Approximate values: calculated results with some random noise added.

At the approximate r2SCAN level, the migration barrier in the (0 0 1) plane for vacancy-assisted diffusion of substitutional Cl on O sites in hexagonal La2O3 (1+ charge state) (remark: If the spin changes on the way, to 2 unpaired electrons, the barrier in r2SCAN could be as low as 2.40 eV; If the spin changes on the way, to 2 unpaired electrons, the barrier in HSE06 could be as low as 2.57 eV) is about 2.5 eV.
Going by approximate r²SCAN with HSE06 band edges, the hole Schottky barrier for HfSiO4 with a largely disordered Tl metal gate, with 2 O/nm² at the interface (remark: a learned potential made the glass; doubtful) should be about 3.2 eV.
This section concerns the (Sr(Zr) + Cl(O)) complex in baddeleyite (ZrO2) (remark: Cl_O–Sr_Zr(+1) has rearranged away from the named sites; the host may rearrange around Cl_O–Sr_Zr(+1)), whose metastable trap depth E_c − E_t (+/0) in approximate HSE06 is about 3.28 eV.
As for vacancy-assisted diffusion of substitutional Li on Cd sites in zinc-blende CdTe (3- charge state) (remark: The guest and the vacancy have formal charges of one sign, so they may repel, and be kept together only by the definition), the maximum saddle-point energy of jumps in which the solute moves with approximate r2SCAN comes out at 0.3 eV.
The predicted conduction band offset of the film with respect to the substrate for a cubic ScF3(110)/zinc-blende BeTe(110) junction, using approximate r²SCAN+rVV10 with HSE06 band edges, is -0.2 eV.
The approximate PBE0 functional places the trap level E_t − E_v (-/2-) for N on O's site next to Ti on Zr's site in monoclinic ZrO2 (P21/c) at 4.9 eV.
Based on approximate r²SCAN+rVV10, the work of separation for Pm-3m Ti3AlN(100) on Fd-3m TiW(100) [bcc (100)] is estimated at 3.5 J/m^2.
At the approximate r2SCAN level, the 3D migration energy barrier E_m for migration of the Mg interstitial in fluorite-type CaF2 (2+ charge state) is 1.77 eV.
Approximate r2SCAN puts the partition energy in Si0.5Ge0.5 relative to Si for Mg substituting for Ge or Si at the Si0.5Ge0.5/Si(110) heterointerface (1.19×10¹⁴ atoms/cm²) (remark: another sort of site lies lower; the alloy is an ordered stand-in) at -0.51 eV.
Within approximate r²SCAN (VASP, relaxed), the change in electron Schottky barrier height for the boron dopant replacing silicon at site 1 of atomic plane 2 (coordinated by 4 Si) at the interface between silicon and amorphous Ti0.50Si0.50, sample 14 comes to 0.2 eV.
In the approximate HSE06 description of Sn substituting for Ge or Si at the Si0.75Ge0.25/Si(001) heterointerface (1.69×10¹⁴ atoms/cm²) (remark: the alloy is an ordered stand-in), the energy of segregation to the interface from within Si0.75Ge0.25 is about 0.02 eV.
Q: What is the approximate HSE06 E_b for neutral pair from neutral constituents (energy cost of separating the pair) for Sc on Hf's site next to Sc on Hf's site in monoclinic HfO2 (P21/c)? A: 0.20 eV.
